(SiO₂)₀.₇₅₃(SrO)₀.₁₄₄(MgO)₀.₀₇₂(La₂O₃)₀.₀₃₁ glass; ML-HSE06 (remark: a learned potential made the glass); predicted electronic gap counting tail states 5.59 eV
(Al₂O₃)₀.₃₁₆(MgO)₀.₄₄₇(SiO₂)₀.₂₃₇ glass; ML-r²SCAN (remark: a learned potential made the glass); predicted electronic gap counting tail states 3.99 eV
amorphous As50Mg43Sr7 oxynitride with 6% N; ML-r²SCAN (remark: a learned potential made the glass); predicted electronic gap counting tail states 3.25 eV
Si₀.₇₁Sc₀.₂₉O₁.₅₄N₀.₂₁ glass; ML-HSE06 (remark: a learned potential made the glass); predicted electronic gap counting tail states 4.73 eV
Ge₆As₁₇S₇₇ glass (at.%); ML-r2SCAN+D3 (remark: a learned potential made the glass); predicted band gap excluding tail states 2.28 eV
amorphous As32Si15Te38Se15; ML-HSE06 (remark: a learned potential made the glass); predicted band gap excluding tail states 1.73 eV
Si₀.₇Sr₀.₃O₁.₂₈N₀.₂₈ glass; ML-HSE06 (remark: a learned potential made the glass); predicted electronic gap counting tail states 4.47 eV
Si₀.₆₈Sc₀.₂₃Y₀.₀₉O₁.₁₄N₀.₄₇ glass; ML-r²SCAN (remark: a learned potential made the glass); predicted electronic gap counting tail states 3.35 eV
(SiO₂)₀.₅₄₁(La₂O₃)₀.₂₅₈(TiO₂)₀.₂₀₁ glass; ML-r²SCAN (remark: a learned potential made the glass); predicted electronic gap counting tail states 3.58 eV
Ga₇As₂₀Te₆₂Se₁₁ glass (at.%); ML-HSE06 (remark: a learned potential made the glass); predicted band gap excluding tail states 1.33 eV
(Al₂O₃)₀.₃₇₈(La₂O₃)₀.₁₆₈(SiO₂)₀.₃₁₉(Ta₂O₅)₀.₁₃₄ glass; ML-HSE06 (remark: a learned potential made the glass); predicted electronic gap counting tail states 5.37 eV
amorphous Al58Si42 oxide; ML-r²SCAN (remark: a learned potential made the glass); predicted electronic gap counting tail states 4.48 eV